formula  space group  method  remark  result
tetragonal MgPdRh  P4/nmm, tetragonal  ML-r2SCAN  -  maximum Drude plasma frequency 5.8 eV
amorphous Zr69Al16W15 oxide  -  ML-r2SCAN+rVV10  a learned potential made the glass  mean cationic coordination number ⟨CN⟩ 6.0